amorphous Si-Y-Al-O-N (cation ratio Si:Y:Al = 80:10:10, N/(N+O) = 0.35) by ML-r2SCAN+rVV10 (remark: a learned potential made the glass) → gravimetric density 2.98 g/cm3
amorphous La–Ge–Se (12 at.% La, 21 at.% Ge and 67 at.% Se) by ML-r2SCAN+rVV10 (remark: a learned potential made the glass) → gravimetric density 4.64 g/cm3
amorphous Mg<sub>0.51</sub>B<sub>0.36</sub>Si<sub>0.13</sub>O<sub>x</sub> by ML-r2SCAN+rVV10 (remark: a learned potential made the glass) → gravimetric density 2.65 g/cm3
amorphous Nb55B27Pt18 oxide by ML-r2SCAN+rVV10 (remark: a learned potential made the glass) → gravimetric density 4.34 g/cm3
amorphous As–Se–S (11 at.% As, 82 at.% Se and 7 at.% S) by ML-r2SCAN+rVV10 (remark: a learned potential made the glass) → gravimetric density 4.10 g/cm3
amorphous Nb–B (86 at.% Nb and 14 at.% B) by ML-r2SCAN meta-GGA (remark: a learned potential made the glass) → gravimetric density 7.96 g/cm3
amorphous Ga–Si–As–Se (28 at.% Ga, 4 at.% Si, 24 at.% As and 44 at.% Se) by ML-r2SCAN+rVV10 (remark: a learned potential made the glass) → gravimetric density 4.66 g/cm3
amorphous Ge17Ni25S58 by ML-r2SCAN+rVV10 (remark: a learned potential made the glass) → gravimetric density 3.51 g/cm3
amorphous indium gallium zinc oxide (In<sub>0.49</sub>Ga<sub>0.31</sub>Zn<sub>0.2</sub>O<sub>1.4</sub>) by ML-r2SCAN+rVV10 (remark: a learned potential made the glass) → gravimetric density 6.19 g/cm3
amorphous Cu55Y17La17Ba11 oxide by ML-r2SCAN+rVV10 (remark: a learned potential made the glass) → gravimetric density 5.67 g/cm3
amorphous Ba–As (13 at.% Ba and 87 at.% As) by ML-r2SCAN+rVV10 (remark: a learned potential made the glass) → gravimetric density 4.91 g/cm3
amorphous Zr–Hf–B (68 at.% Zr, 6 at.% Hf and 26 at.% B) by ML-r2SCAN meta-GGA (remark: a learned potential made the glass) → gravimetric density 6.73 g/cm3
amorphous Si61P23Al16 oxide by ML-r2SCAN+rVV10 (remark: a learned potential made the glass) → gravimetric density 2.30 g/cm3
amorphous Hf-Ti-O-N (cation ratio Hf:Ti = 76:24, N/(N+O) = 0.48) by ML-r2SCAN+rVV10 (remark: a learned potential made the glass) → gravimetric density 8.82 g/cm3
amorphous Sc–S (44 at.% Sc and 56 at.% S) by ML-r2SCAN+rVV10 (remark: a learned potential made the glass) → gravimetric density 3.43 g/cm3
amorphous Mg68K32 oxide by ML-r2SCAN+rVV10 (remark: a learned potential made the glass) → gravimetric density 2.72 g/cm3